Estimates from a network trained on simulations for known or invented materials (not first-principles results).

CoOsF6 (R-3) by ML-r2SCAN+U => predicted change in the smallest direct energy gap per unit volumetric strain 0.41 eV
monoclinic VBO4 (P2_1/c, #14) by ML-r²SCAN => predicted change in the smallest direct energy gap per unit volumetric strain 0.05 eV
tetragonal stannous fluoride (P4_12_12, #92) by ML-r²SCAN => predicted change in the smallest direct energy gap per unit volumetric strain 0.80 eV
monoclinic BiGeO3 (C2/c, #15) by ML-r2SCAN+U => predicted change in the smallest direct energy gap per unit volumetric strain 1.80 eV
orthorhombic samarium oxycarbonate (Cmcm, #63) by ML-r2SCAN+U (remark: 4f levels left out) => predicted change in the smallest direct energy gap per unit volumetric strain -1.85 eV
hexagonal strontium oxychloride (P6_3mc, #186) by ML-r2SCAN+rVV10 => predicted change in the smallest direct energy gap per unit volumetric strain -4.28 eV
triclinic Sn2(SO4)3 (P-1, #2) by ML-r²SCAN => predicted change in the smallest direct energy gap per unit volumetric strain -0.27 eV
tetragonal Li2BeBr4 (I4_1/acd, #142) by ML-r²SCAN => predicted change in the smallest direct energy gap per unit volumetric strain -2.39 eV
tetragonal KLiSe (P4/nmm, #129) by ML-r²SCAN => predicted change in the smallest direct energy gap per unit volumetric strain -4.79 eV
orthorhombic Ba7SnP6 (Ibam, #72) by ML-r2SCAN+rVV10 => predicted change in the smallest direct energy gap per unit volumetric strain 0.72 eV
hexagonal W3Te2Se4 (P-6m2, #187) by ML-r2SCAN+rVV10 => predicted change in the smallest direct energy gap per unit volumetric strain -2.07 eV
monoclinic RbSb2O4(PO4) (C2/m, #12) by ML-r²SCAN => predicted change in the smallest direct energy gap per unit volumetric strain -8.06 eV